In(101) on KCl(001) (rock salt structure) | ML-r2SCAN+rVV10 with HSE06 band edges | Ec − EF at the interface: 2.7 eV
LiYF₄(112) with a Ti(0001) overlayer | ML-r2SCAN+rVV10 with HSE06 band edges | Ec − EF at the interface: 3.2 eV
CuAu(101) on Zr-ended SrZrO3(101) (orthorhombic perovskite structure) | ML-r2SCAN+rVV10 with HSE06 band edges | Ec − EF at the interface: 2.3 eV
Sb(0001) on LaInO3(100) (orthorhombic perovskite structure) | ML-r2SCAN+rVV10 with HSE06 band edges | Ec − EF at the interface: 1.5 eV